A fitted model's guesses for known or invented materials (not calculations)

crystal, space group, system, functional, result
Sr2TiSiO6, P4/nmm, -, ML-r2SCAN meta-GGA, "lattice contribution to the thermal conductivity at 300 K (directional average, single isotope per element, r2SCAN + BTE) 10 W/mK"
BiGaTiS5, P21/c, -, ML-r2SCAN+rVV10, "lattice contribution to the thermal conductivity at 300 K (directional average, single isotope per element, r2SCAN + BTE) 1.5 W/mK"
sodium indate, I41/amd, at 300 K, ML-r2SCAN meta-GGA, lattice thermal conductivity without isotope scattering 9 W/mK
Ca2Cu2PuSe5, C2/m, at 300 K, ML-r2SCAN+rVV10, lattice thermal conductivity without isotope scattering 1.7 W/mK
Al4ZnSb2TeP2, R3m, -, ML-r2SCAN+rVV10, "lattice contribution to the thermal conductivity at 300 K (directional average, single isotope per element, r2SCAN + BTE) 19 W/mK"
Zn15SnS16, P3m1, -, ML-r2SCAN+rVV10, "lattice contribution to the thermal conductivity at 300 K (directional average, single isotope per element, r2SCAN + BTE) 8 W/mK"
C10H12MnN2O6, C2/c, at 300 K, ML-r2SCAN meta-GGA, lattice thermal conductivity without isotope scattering 1.7 W/mK
ZrHf7O16, P63/mmc, temperature: 300, ML-r2SCAN meta-GGA, "lattice contribution to the thermal conductivity at 300 K (directional average, single isotope per element, r2SCAN + BTE) 7 W/mK"
Ca3Tl2Cr4O12, R-3m, at 300 K, ML-r2SCAN meta-GGA, lattice thermal conductivity without isotope scattering 3 W/mK
Sr7Mg7Co8F45, Cm, at 300 K, ML-r2SCAN+U, lattice thermal conductivity without isotope scattering 1.7 W/mK
GeSnS2, P21/m, temperature: 300, ML-r2SCAN+rVV10, "lattice contribution to the thermal conductivity at 300 K (directional average, single isotope per element, r2SCAN + BTE) 2.7 W/mK"
CaNi2F8, C2, at 300 K, ML-r2SCAN+U, lattice thermal conductivity without isotope scattering 2.3 W/mK